Surrogate-model predictions

- film of cubic Pd$_3$Sn (100) on cubic Ti$_3$AlN (100): ML-predicted r2SCAN+rVV10 work per unit area to separate the interface into two free surfaces 4.84 J/m²